Neural-network predictions for possibly hypothetical materials.

When CoO₂ (space group No. 205) is calculated with ML-r2SCAN+U, the largest atomic moment is 0.87 μB.
We ran ML-r2SCAN+U+rVV10 on Ni₃(SbO₄)₂ (space group No. 64) and found that its largest atomic moment is 1.68 μB.
We ran ML-r2SCAN on Zr3CrGeTe3 (space group P-6m2) and found that its largest atomic moment is 3.15 μB.
We ran ML-r2SCAN+U on Sr₃Ac₅Mg₂Ta₅Fe₅O₃₀ (space group No. 2) and found that its largest atomic moment is 3.48 μB.